Predictions of a model fitted to DFT for possibly hypothetical materials (not simulated directly)

With ML-r²SCAN, we obtain for a Ni₄MoPB₂(101) slab in I4/mcm, No. 140 an adsorption energy of H2O by r2SCAN of -0.72 eV.

With ML-r²SCAN, we obtain for CrSnP₄ in Cm, No. 8 a predicted band gap of 0.00 eV.